ML-r²SCAN+rVV10 predicts that non-crystalline Si₀.₄₉K₀.₃₇Na₀.₁₄O₁.₂₃₅ (remark: a learned potential made the glass) has a Young's modulus E of 37.6 GPa.

ML-r²SCAN with HSE06 band edges predicts that a vacant N site in CaWN₂ [#194] (remark: further charges may be stable) has an E(0/+) - E_VBM of 0.29 eV.

ML-HSE06 gives Ca₃SbBr₃ [#6] a predicted energy gap of 2.06 eV.

ML-HSE06 gives C₁₀H₆YN₄O₄ [#141] a high-frequency relative permittivity of 2.78.